Estimated by a model fitted to DFT

{"formula": "TiW(100) [bcc (100)]/InSb(110)", "xc": "estimated r²SCAN+rVV10", "remark": "this method failed a lab check: work of separation", "work of interfacial separation [J/m²]": 2.29}
{"formula": "Mo3Al2C(100)/LiZnN(100)", "xc": "estimated r²SCAN+rVV10", "remark": "this method failed a lab check: work of separation", "work of interfacial separation [J/m²]": 2.91}
{"formula": "ruthenium diboride-type RuB2(110)–Nb(110) interface", "xc": "estimated r²SCAN+rVV10", "remark": "this method has passed no lab check, and failed one on pairs that react", "work of separation (WoS) [J/m²]": 4.98}
{"formula": "InTe(110)/LiI(110)", "xc": "estimated r²SCAN+rVV10", "remark": "this method failed a lab check: work of separation", "work of interfacial separation [J/m²]": 0.56}
{"formula": "Pm-3m LaZn(110) on Pm-3m TlCl(110)", "xc": "estimated r²SCAN+rVV10", "remark": "this method failed a lab check: work of separation", "work of interfacial separation [J/m²]": 1.18}
{"formula": "R-3m Bi(0001) on Pnma GeSe(100)", "xc": "estimated r²SCAN+rVV10", "remark": "this method failed a lab check: work of separation", "work of interfacial separation [J/m²]": 0.39}
{"formula": "TiIr3(100)/Pt3Si(10-1)", "xc": "estimated r²SCAN+rVV10", "work of interfacial separation [J/m²]": 4.49}
{"formula": "Fm-3m YP(100) on Cmc21 Ca3Ti2O7(100)", "xc": "estimated r²SCAN+rVV10", "remark": "this method failed a lab check: work of separation", "work of interfacial separation [J/m²]": 1.8}